A fitted model's guesses for known or invented materials (not first-principles results):

Crystal & Symmetry & System & Functional & Remark & Result \\
\hline
amorphous titanium tantalum zirconium oxide (Ta/(Ti+Ta+Zr) = 0.38, Zr/(Ti+Ta+Zr) = 0.22) & - & - & ML-r2SCAN with HSE06's shift & a learned potential made the glass; this method failed a lab check & predicted Tauc gap 4.29 eV \\
Sr$_2$PdGaP$_2$ & P$\bar{6}$m2, #187 & - & ML-r2SCAN & - & shear modulus 38.7 GPa \\
Rh(001) deposited on YAlO$_3$(001) (orthorhombic perovskite type) & - & - & ML-r2SCAN+rVV10 with HSE06 band edges & - & electron barrier 3.89 eV \\
YAg$_3$Fe$_4$O$_{12}$ & Im$\bar{3}$, #204 & - & ML-r2SCAN+U & - & shear modulus 92 GPa \\
amorphous TaTe$_3$ & - & - & ML-r2SCAN with HSE06's shift & a learned potential made the glass; this method failed a lab check & predicted Tauc gap 1.12 eV \\
amorphous Al-Ga-O (cation ratio Al:Ga = 79:21) & - & - & ML-r2SCAN+rVV10 & a learned potential made the glass & formation energy -2.95 eV/atom \\
amorphous Zr$_{0.6}$Si$_{0.4}$O$_2$/SiGe$_3$ gate stack & - & - & ML-r2SCAN with hybrid band edges & a learned potential made the glass; this method failed a lab check & electron barrier 2.40 eV \\
amorphous H-N-Y-B (33 at.% N, 17 at.% Y and 12 at.% B, balance H, 2.708 g/cc) & - & - & ML-r2SCAN+rVV10 & a learned potential made the glass & formation energy -0.89 eV/atom \\
Mn2Hg5 & P4/mbm & - & ML-r2SCAN & - & bulk modulus 58 GPa \\
Fe$_4$Al$_3$ & I4/mmm, #139 & (215) surface & ML-RPBE & - & adsorption energy of Cl by RPBE -1.32 eV \\
amorphous SiBaON (26.3 at.% Si, 17.5 at.% Ba, 28.1 at.% O and 28.1 at.% N) & - & - & ML-r2SCAN+rVV10 & a learned potential made the glass & density 4.18 g/cm³ \\
TiAl$_3$(001) [I4/mmm] on Ga$_7$Te$_{10}$(01$\bar{1}$2) [R32] & - & - & ML-r2SCAN+rVV10 with HSE06 band edges & this method failed a lab check & electron barrier 0.81 eV \\
O$_{16}$H$_{30}$Ga$_2$ & P$\bar{1}$, #2 & - & ML-r2SCAN+rVV10 & - & energy of formation -1.11 eV/atom \\
amorphous Ge-Se-S (31 at.% Se and 21 at.% S, balance Ge) & - & - & ML-r2SCAN & a learned potential made the glass & static dielectric constant 18.3 \\
amorphous Se-As-Sb-Ge (31 at.% As, 19 at.% Sb and 13 at.% Ge, balance Se) & - & - & ML-r2SCAN+D3 & a learned potential made the glass & predicted gap without tail states 1.35 eV \\
P63/mmc Ho(0001) on P-4m2 AlInP2(112) [zincblende (110)], fit 3 & - & - & ML-r2SCAN+rVV10 with HSE06 band edges & this method failed a lab check; 4f levels left out & electron barrier 0.88 eV \\